RT ML-estimated enthalpy of formation from the elements of F5PdTl3: -1.7 eV/atom